Machine-learning estimates, not calculations

At the ML-predicted r2SCAN+rVV10 level, tetragonal MoO2 (101) on CaCu5-type ThIr5 (10-10) shows a W_sep of 2.88 J/m².
According to ML-predicted r2SCAN+rVV10, corundum-structured In2O3 (0001) with a La (111) overlayer (remark: this method failed a lab check: a work of adhesion's change between two substrates) has a W_sep of 3.14 J/m².
According to ML-predicted r2SCAN+rVV10, cubic SrTl (100) on cubic ScAl3 (100) has a W_sep of 2.05 J/m².
At the ML-predicted r2SCAN+rVV10 level, cubic Co2MnGa (100) on orthorhombic LaRh (001) shows a W_sep of 3.06 J/m².
At the ML-predicted r2SCAN+rVV10 level, I4/mmm In(101) on Pm-3m VTc(111) shows a W_sep of 3.2 J/m².
According to ML-predicted r2SCAN+rVV10, VSi2 (11−21) with an Au (001) overlayer (remark: this method has passed no lab check, and failed one on pairs that react) has a W_sep of 2.72 J/m².
At the ML-predicted r2SCAN+rVV10 level, trigonal ZrTe2 (0001) on hexagonal Nb2AlC (0001) shows a W_sep of 1.85 J/m².
According to ML-predicted r2SCAN+rVV10, β′-TaRu (101) on fcc Pb (100) has a W_sep of 2.21 J/m².
According to ML-predicted r2SCAN+rVV10, fcc Cu (110) on cubic Ir (100) has a W_sep of 4.19 J/m².
According to ML-predicted r2SCAN+rVV10, hexagonal Ta2GaC (0001) on rhombohedral RbHoO2 (10-11) (remark: this method failed a lab check: work of separation) has a W_sep of 0.79 J/m².
According to ML-predicted r2SCAN+rVV10, hexagonal NbB2 (10-11) on hexagonal AuSn (0001) has a W_sep of 2.12 J/m².
According to ML-predicted r2SCAN+rVV10, R-3m KErS2(0001) on Fm-3m CdF2(111) has a W_sep of 0.46 J/m².
According to ML-predicted r2SCAN+rVV10, orthorhombic Pd2B (101) on hexagonal WN (0001) has a W_sep of 4.97 J/m².
At the ML-predicted r2SCAN+rVV10 level, hexagonal PtSn (10-10) on hexagonal Hf3Al3C5 (0001) shows a W_sep of 2.43 J/m².
At the ML-predicted r2SCAN+rVV10 level, hexagonal Nb2GaC (0001) on cubic ScAl3 (111) shows a W_sep of 3.71 J/m².
At the ML-predicted r2SCAN+rVV10 level, WC-type ZrTe (10-10) on η′-Cu6Sn5 (001) shows a W_sep of 0.82 J/m².